These calculated values have been blurred a little, so none is exact.

For a Σ11(113) grain boundary in Rh with Si in hole 1, approximate r²SCAN (Ansatz, on a learned potential's structure, mesh ang: 32) gives the grain boundary segregation energy per defect as -0.61 eV.
Going by approximate r²SCAN (Ansatz, on a learned potential's structure, mesh ang: 24), the grain boundary segregation energy per defect for the W Σ3(112) GB with interstitial N at site 1 should be about -1.76 eV.
Within approximate r²SCAN (Ansatz, relaxing), the grain boundary segregation energy per defect for a Σ13(320) grain boundary in molybdenum with sulfur occupying interstitial position 1 and carbon occupying interstitial position 2 comes to -2.48 eV.
Within the approximate r²SCAN (Ansatz, on a learned potential's structure, mesh ang: 24) approximation, the grain boundary segregation energy per defect for a Σ5(310) tungsten grain boundary with oxygen occupying interstitial position 1 takes the value -3.18 eV.
System: the Σ9(221) Rh GB interstitially co-doped with Cl (position 1) and Si (position 2); functional: approximate DFT-r2SCAN; grain boundary segregation energy per defect: about -1.4 eV.
Next is the O-doped Mo Σ3(112) GB (substitution at the open site, 2-fold cell), where approximate DFT-r2SCAN puts the grain boundary segregation energy per defect at about 0.01 eV.
Evaluating the grain boundary segregation energy per defect for a Σ7(123) grain boundary in Mo with S in hole 1 and S for its tight atom with approximate r²SCAN (Ansatz, relaxing) gives about -2.25 eV.
With the approximate DFT-r2SCAN functional, the grain boundary segregation energy per defect for a (20-23) grain boundary in Ru with O in hole 3 works out to about -0.26 eV.
